Surrogate-model predictions

estimated r2SCAN predicts that Cd on Si moving with a neighbouring V_Si in charge state +2 in SiC [P63mc] (4H) has a migration barrier of 4.43 eV. ML-HSE06 gives interstitial hafnium diffusion in BeO [P63mc] (wurtzite, charge +4) a long-range migration barrier of 2.7 eV. ML-predicted r2SCAN predicts that the interstitial Ca atom [+2] in bulk 2H-MoS2 has a migration barrier of 1.42 eV. surrogate r2SCAN predicts that Mo atom at an interstitial site carrying total charge +3 in WSe2 [P63/mmc] (bulk 2H) has a diffusion barrier of 1.59 eV. ML-r2SCAN predicts that mobile interstitial Au, q = +1 in germanium has a migration energy of 0.18 eV. ML-HSE06 predicts that O_Te with a neighbouring V_Te in the +2 charge state in ZnTe [F-43m] (zinc-blende) has a hopping barrier for long-range diffusion of 1.54 eV. ML-predicted HSE06 gives Sr_Si with a neighbouring V_Si in charge state 0 in silicon a hopping barrier for long-range diffusion of 2.64 eV. estimated r2SCAN predicts that Zn in interstitial configuration carrying total charge 0 in diamond has a long-range migration barrier of 2.64 eV. ML-predicted HSE06 gives vacancy-mediated As_O (V_O partner), q = +1 in Sc2O3 (bixbyite) a migration energy of 2.24 eV. estimated HSE06 predicts that interstitial Ti carrying total charge +1 in GaSb (zinc-blende) has a migration barrier of 1.39 eV. surrogate r2SCAN gives Ru interstitial carrying total charge +3 in monoclinic ZrO2 a hopping barrier for long-range diffusion of 3.06 eV. estimated r2SCAN predicts that the interstitial Co atom, q = +2 in bulk hexagonal BN has a migration enthalpy of 0.42 eV.